1. F2O3WZn in Cmcm: ML-DFT (r2SCAN) hole mass 2.69 m_e
2. Cs2F6InLi in Fm-3m: ML-DFT (r2SCAN) hole mass 6.3 m_e